Surrogate-model predictions for materials that may not exist (not first-principles results):

Calculations on the ScPt3/GaN(10-10) metal-semiconductor junction with ML-r²SCAN with HSE06 band edges (remark: this method failed a lab check) yield an electron barrier of 1.04 eV. Calculations on SrMn2P2O8 (space group R-3) with ML-r²SCAN+U yield a bulk modulus of 88 GPa. Calculations on Hf5As4 (space group Cmce) with ML-r2SCAN yield a plasma energy in r2SCAN of 2.64 eV. Calculations on amorphous Ga0.5Si0.5O1.5N0.17/InGaAs2 with ML-r²SCAN with hybrid band edges (remark: a learned potential made the glass; this method failed a lab check) yield an electron barrier of 2.35 eV.